Estimates, from a fitted model

ML-estimated electrical resistivity [μΩ cm]
Mn2GaC is 70
V0.5Ta22.5N6 is 52
LuPt is 19.3
Nb0.909O0.3B1.7 is 29.8
Zr6CaSn2 is 108
Tm3Co6O5 is 91
ZrV6Ga6 is 80
NbSnS0.05Te0.95 is 159
CoLaSSb is 174
Tb4HfSiB6 is 57
HoNbSb is 93
Tm2Si5Ni3 is 44.4
CrPdGe is 287
Mn4Ge7 is 134
LaRh2Sn is 47.9
Na3In2 is 21.9
Au3Ti7 is 38.6
TmScTaNbC4 is 63
Zr3Mn4Ge6 is 154
GdCuGe is 110
BaCr2Ga2Fe is 269
Ge7Ru3 is 111
HoFe2Mg2Ge is 180
Pt8Ta3 is 53